Machine-learning estimates:

With ML-r²SCAN+rVV10 with HSE06 band edges, we obtain for MgCl$_2$(0001) grown on MnF$_2$(100) a valence band offset ΔE$_v$ (positive if lower in MnF$_2$) of -1.50 eV.